(010) InAgGe2P4 surface [Pc, monoclinic] | ML-r2SCAN+rVV10 | ionisation energy: 5.34 eV
(10-2) MoDyO4F surface [P21/c, monoclinic] | ML-r2SCAN+rVV10 (remark: 4f levels left out) | ionisation energy: 8.09 eV
(0001) SrP2O6 surface [P63/mcm, hexagonal] | ML-r2SCAN | ionisation energy: 4.01 eV
(010) Ga3AsP2 surface [Cc, monoclinic] | ML-r2SCAN+rVV10 | ionisation energy: 5.43 eV
(1-20) Au3InN20O56 surface [P-1, triclinic] | ML-r2SCAN+rVV10 | ionisation energy: 8.00 eV
TlSiSe3 [R-3], (10-17) surface | ML-r2SCAN | ionisation energy: 5.60 eV
AlPO4 [Cmcm], (112) surface | ML-r2SCAN | ionisation energy: 8.14 eV
(11-21) Cd2SiTe6P surface [P312, trigonal] | ML-r2SCAN+rVV10 | ionisation energy: 5.11 eV
(010) CuTlSiO3 surface [Cmcm, orthorhombic] | ML-r2SCAN+rVV10 | ionisation energy: 4.33 eV
(530) ZrZnLa2O6 surface [Cmc21, orthorhombic] | ML-r2SCAN+rVV10 | ionisation energy: 5.51 eV
(101) W2LuKO8 surface [Pbcn, orthorhombic] | ML-r2SCAN | ionisation energy: 7.05 eV
(100) MoFeLaBaO6 surface [P-42c, tetragonal] | ML-r2SCAN | ionisation energy: 3.52 eV
(110) SnMgSiO5 surface [C2/c, monoclinic] | ML-r2SCAN | ionisation energy: 7.20 eV
(10-10) Ra3SbN surface [P63/mmc, hexagonal] | ML-r2SCAN | ionisation energy: 3.08 eV
(010) NbTiInO6 surface [Pc, monoclinic] | ML-r2SCAN | ionisation energy: 7.52 eV
(120) Ti2GeO5 surface [Pca21, orthorhombic] | ML-r2SCAN+U | ionisation energy: 6.20 eV